Values estimated by a neural network for possibly hypothetical materials (not calculations)

Hf1 O4 Si1 (I41/amd), germanium-for-silicon substitution (Ge_Si) by ML-HSE06 (remark: further charges may be stable) => trap level E_t − E_v (1+/0) 0.41 eV
Hg1 P4 Sn2 Zn1 (I-4), phosphorus vacancy (V_P) by ML-DD-RSH-CAM (remark: further charges may be stable) => trap level E_t − E_v (1+/0) 0.48 eV
Be2 Hg1 S4 Zn1 (I-42m), mercury on the zinc site (Hg_Zn) by ML-r2SCAN with HSE06 band edges (remark: further charges may be stable) => trap level E_t − E_v (1+/0) 0.10 eV
Ge4 K3 Rb1 Se10 (I-4c2), selenium vacancy (V_Se) by ML-DD-RSH-CAM (remark: further charges may be stable) => trap level E_t − E_v (1+/0) 1.08 eV
As2 Pd3 S6 (R3), sulfur vacancy (V_S) by ML-DD-RSH-CAM (remark: further charges may be stable) => trap level E_t − E_v (1+/0) 0.54 eV
Ag3 Ga1 S4 Se2 (I212121), sulfur on the silver site (S_Ag) by ML-r2SCAN with HSE06 band edges (remark: further charges may be stable) => trap level E_t − E_v (1+/0) 0.45 eV
Al1 In1 O7 Pb2 Zn1 (C2), chlorine-for-oxygen substitution (Cl_O) by ML-DD-RSH-CAM (remark: further charges may be stable) => trap level E_t − E_v (1+/0) 2.59 eV
Mg3Al2S6 (R3), S vacancy by ML-HSE06 (remark: further charges may be stable) => trap level E_t − E_v (1+/0) 1.87 eV
Ba2 Hf1 S4 (P21/m), sulfur vacancy (V_S) by ML-DD-RSH-CAM (remark: further charges may be stable) => trap level E_t − E_v (1+/0) 3.03 eV
Au1 Ca2 O3 (C2/m), hydrogen interstitial (H_i) by ML-DD-RSH-CAM (remark: further charges may be stable) => trap level E_t − E_v (1+/0) 2.04 eV
Lu6WO12 (R-3), N on O's site by ML-r2SCAN with HSE06 band edges (remark: further charges may be stable) => trap level E_t − E_v (1+/0) 1.36 eV
Ba4Sr3Ca2N6 (I-42m), Ca vacancy by ML-HSE06 (remark: further charges may be stable) => trap level E_t − E_v (1+/0) 0.65 eV
MgSeO4 (Cmcm), interstitial O by ML-HSE06 (remark: further charges may be stable) => trap level E_t − E_v (1+/0) 1.71 eV
Cl3 Y2 (C2/m), hydrogen interstitial (H_i) by ML-r2SCAN+rVV10 with HSE06 band edges (remark: further charges may be stable) => trap level E_t − E_v (1+/0) 0.74 eV
α-La2S3, sulfur vacancy (V_S) by ML-DD-RSH-CAM (remark: further charges may be stable) => trap level E_t − E_v (1+/0) 1.81 eV
Cu2ZnSnS4 (I-42m), Sn on Zn's site by ML-HSE06 (remark: further charges may be stable) => trap level E_t − E_v (1+/0) 0.69 eV
SrAs2 (P21/c), C on As's site by ML-HSE06 (remark: further charges may be stable) => trap level E_t − E_v (1+/0) 0.19 eV
Mo3 O12 Y2 (Pba2), nitrogen-for-oxygen substitution (N_O) by ML-HSE06 (remark: further charges may be stable) => trap level E_t − E_v (1+/0) 1.23 eV
Y6SO12 (R-3), O vacancy by ML-r2SCAN with HSE06 band edges (remark: further charges may be stable) => trap level E_t − E_v (1+/0) 2.77 eV
In2 Mo1 O8 Ti1 (P2), native indium interstitial (In_i) by ML-r2SCAN with HSE06 band edges (remark: further charges may be stable) => trap level E_t − E_v (1+/0) 2.97 eV
ScVO2(SeO3)2 (P21/c), Zr on Sc's site by ML-r2SCAN with HSE06 band edges (remark: further charges may be stable) => trap level E_t − E_v (1+/0) 2.45 eV
Ge1 Ni1 Zr1 (F-43m), germanium vacancy (V_Ge) by ML-r2SCAN with HSE06 band edges (remark: further charges may be stable) => trap level E_t − E_v (1+/0) 0.41 eV
norsethite BaMg(CO3)2 (R-3c), nickel-for-magnesium substitution (Ni_Mg) by ML-r2SCAN with HSE06 band edges (remark: further charges may be stable) => trap level E_t − E_v (1+/0) 1.02 eV
Ge1 S2 (P42/nmc), silver-for-sulfur substitution (Ag_S) by ML-r2SCAN+rVV10 with HSE06 band edges (remark: further charges may be stable) => trap level E_t − E_v (1+/0) 1.10 eV
Al2 Fe1 S4 (P21/c), aluminum on the sulfur site (Al_S) by ML-HSE06 (remark: further charges may be stable) => trap level E_t − E_v (1+/0) 1.55 eV
Zn2SiO4-II, arsenic-for-oxygen substitution (As_O) by ML-r2SCAN with HSE06 band edges (remark: further charges may be stable) => trap level E_t − E_v (1+/0) 2.35 eV
scheelite-type CaWO4, lanthanum-for-calcium substitution (La_Ca) by ML-r2SCAN with HSE06 band edges (remark: further charges may be stable) => trap level E_t − E_v (1+/0) 4.62 eV
N1 O15 Sc11 (P1), native oxygen interstitial (O_i) by ML-HSE06 (remark: further charges may be stable) => trap level E_t − E_v (1+/0) 0.63 eV
ordered InAs0.875P0.125 (F-43m), tin-for-indium substitution (Sn_In) by ML-HSE06 (remark: further charges may be stable) => trap level E_t − E_v (1+/0) 0.52 eV
Mo1 O8 Ta2 (P1), molybdenum on the tantalum site (Mo_Ta) by ML-DD-RSH-CAM (remark: further charges may be stable) => trap level E_t − E_v (1+/0) 2.99 eV
Ga3AlO6 (R-3), Mg on Ga's site by ML-r2SCAN with HSE06 band edges (remark: further charges may be stable) => trap level E_t − E_v (1+/0) 0.74 eV
Ag1 Ga1 Se4 Si1 (I-4), gallium on the silver site (Ga_Ag) by ML-HSE06 (remark: further charges may be stable) => trap level E_t − E_v (1+/0) 1.43 eV